crystal  symmetry  functional  static dielectric constant
tetragonal AgGaSiTe4  I-4  ML-r2SCAN and r2SCAN+rVV10  12
monoclinic K4Tl3Ag2Sn2Br13  C2  ML-r2SCAN+rVV10 and HSE06  15
orthorhombic Ba2SrBi2  Cmc21  ML-r2SCAN+rVV10  16
monoclinic Cd2Hg2Te3Se  C2  ML-r2SCAN and r2SCAN+rVV10  16
tetragonal LiReO4  P42/nmc  ML-r2SCAN meta-GGA  5.2
NaNdSiO4  Pnma  ML-r2SCAN and HSE06  9
orthorhombic RaSr2HfO5  Immm  ML-r2SCAN meta-GGA  26
CaSnO3  I4/mcm  ML-r2SCAN meta-GGA  21
monoclinic CsBe2B3O7  C2/c  ML-r2SCAN meta-GGA  5.4
Mn3MoO6  R-3  ML-r2SCAN+U and HSE06  36
rhombohedral NaMnCl3  R-3  ML-r2SCAN+U+rVV10 and HSE06  7
CsLuSb3F13  P-1  ML-r2SCAN and HSE06  10
trigonal Gd6Al2GeS14  P3  ML-r2SCAN and r2SCAN+rVV10  16
rhombohedral CaLa2CeO6  R-3  ML-r2SCAN meta-GGA  27
orthorhombic CsBr  Imm2  ML-r2SCAN meta-GGA  5.6
tetragonal K3MnCl7  P4/nmm  ML-r2SCAN+U+rVV10 and HSE06  7